# Estimates from a network trained on simulations for known or invented materials (not first-principles results)

1. Sr3CuRhO6 [R-3c, #167], Cu–Rh antisite pair, charge: 0: ML-r2SCAN+U formation energy of a close antisite pair 1.13 eV
2. MgIn [I41/a], Mg and In on each other's sites, charge: 0: ML-DFT-r2SCAN formation energy of a close antisite pair 0.42 eV
3. La2Mn3In [Cm, #8], La–In antisite pair, charge: 0: ML-DFT-r2SCAN formation energy of a close antisite pair 1.15 eV
4. WRh [Pmma], Rh and W on each other's sites, charge: 0: ML-DFT-r2SCAN formation energy of a close antisite pair 0.95 eV
5. Pb2CdTeO6 [C2/c, #15], Cd–Pb antisite pair, charge: 0: ML-DFT-r2SCAN formation energy of a close antisite pair 0.87 eV
6. Be4TeS3 [P-43m], S and Te on each other's sites, charge: 0: ML-DFT-r2SCAN formation energy of a close antisite pair -0.29 eV
7. lutetium oxysulphide (Lu2O2S) [P-3m1, #164], O–S antisite pair, charge: 0: ML-DFT-r2SCAN formation energy of a close antisite pair 3.95 eV
8. Ca5Zr3Ge7TeO28 [Pm], Te and Zr on each other's sites, charge: 0: ML-DFT-r2SCAN formation energy of a close antisite pair 0.80 eV
9. Y3Au4In2 [Amm2, #38], Y–Au antisite pair, charge: 0: ML-DFT-r2SCAN formation energy of a close antisite pair 2.42 eV
10. lithium metathioborate (LiBS2) [I-42d, #122], B–Li antisite pair, charge: 0: ML-DFT-r2SCAN formation energy of a close antisite pair 3.54 eV
11. Ba2SrLa3Ir3 [P-3m1, #164], La–Ir antisite pair, charge: 0: ML-DFT-r2SCAN formation energy of a close antisite pair 3.56 eV
12. Hf2AuSn [I4/mmm, #139], Au–Sn antisite pair, charge: 0: ML-DFT-r2SCAN formation energy of a close antisite pair 0.65 eV